Approximate values from a learned model for materials that may not exist (not simulated directly)

Crystal & Space group & System & Method & Remark & Result \\
\hline
Pt3Au on amorphous SiO2 & - & - & ML-DFT-r2SCAN & a learned potential made the glass; this method failed a lab check & effective work function of the metal on the dielectric 5.07 eV \\
monoclinic ScPtCsSn2(010) surface & P21/m & - & ML-DFT-r2SCAN & - & surface formation energy 0.33 J m⁻² \\
BaInO2 & P63/mmc & - & ML-DFT-r2SCAN & - & modulus of elasticity in shear 28.7 GPa \\
cubic ZrFeRhAl & F-43m & - & ML-DFT-r2SCAN & - & bare plasma frequency ω_pl 1.33 eV \\
NbSeCl3 & P2/c & S on Cl's site & ML-r2SCAN+rVV10 with HSE06 band edges & further charges may be stable & (-/0) thermodynamic transition level above the valence band edge 0.90 eV \\
tetragonal ZnF2 (110) deposited on B1 MgO (100) & - & - & ML-r2SCAN+rVV10 & this method failed a lab check & work of separation 0.73 J m⁻² \\
hexagonal Zr3AsP2(0001) surface & P63/mmc & - & ML-RPBE & - & CO adsorption energy (RPBE) -1.54 eV \\
VB contact on BAs (001) & - & - & ML-DFT-r2SCAN & - & interfacial energy σ 2.42 J m⁻² \\
Sr2MgO2Br2 & I4/mmm & - & ML-r2SCAN+rVV10 & - & formation energy -2.76 eV atom⁻¹ \\
interface of PbTiO3 with K0.5Ag0.5NbO3 on NaSbO3(001) & - & - & an ML model of a dielectric-dependent hybrid with spin–orbit coupling & this method failed a lab check & valence band offset (PbTiO3 relative to K0.5Ag0.5NbO3) 0.66 eV \\
NiSi/amorphous HfO2 interface & - & - & ML-DFT-r2SCAN & a learned potential made the glass; this method failed a lab check & effective work function of the metal on the dielectric 4.03 eV \\
P-3m1 Nd2O3(0001) on R-3 La4Ti3O12(0001) & - & - & ML-r2SCAN+rVV10 & this method failed a lab check & work of separation 1.36 J m⁻² \\
SrPt(SeO4)2 & C2/m & - & ML-DFT-r2SCAN & - & average electron effective mass 1.44 m₀ \\
two-layer MnNBr (bulk space group 59) & - & - & ML-r2SCAN+rVV10 & this method failed a lab check & work of separation 0.246 J m⁻² \\
BaLaYNbSe2F8 & P1 & - & ML-r2SCAN+rVV10 & without LO-TO splitting & highest optical phonon frequency at Γ 540 cm^-1 \\
Pnma BaI2(001) on F-43m InP(100), fit 2 & - & - & ML-r2SCAN+rVV10 with HSE06 band edges & - & valence band offset (BaI2 relative to InP) -1.29 eV \\
Cs3Bi2ScTe6 & P1 & - & ML-r2SCAN+rVV10 & - & average electron effective mass 0.70 m₀ \\
orthorhombic Y3WO7 & Cmcm & - & ML-r2SCAN+U & - & formation energy -3.43 eV atom⁻¹ \\
Y3Au3Bi4 & R3m & - & ML-r2SCAN+rVV10 & - & modulus of elasticity in shear 33.5 GPa \\
hexagonal NbRh3 & P63/mmc & - & ML-DFT-r2SCAN & without LO-TO splitting & highest optical phonon frequency at Γ 232 cm^-1 \\
orthorhombic In2AlN3 & Cmc21 & point defect H(i) & ML-DD-RSH-CAM & further charges may be stable & (0/+) thermodynamic transition level above the valence band edge 2.29 eV \\
cubic Ag7Se & Fm-3m & - & ML-DFT-r2SCAN & - & predicted E_g 0.00 eV \\
SrLa3MgAlO8 & Amm2 & - & ML-DFT-r2SCAN & - & effective hole mass 2.24 m₀ \\
a-GeSiTeS (atomic ratio Ge:Si:Te:S = 55:12:14:19) & - & - & ML-r2SCAN+rVV10 & a learned potential made the glass & formation energy 0.00 eV atom⁻¹ \\